Compound; Space group; Functional; Predicted E_gap [eV]
Cu3Ag5Sr; P3m1; ML-r²SCAN; 0.00
Na2W3S4; R-3; ML-r²SCAN+rVV10; 1.65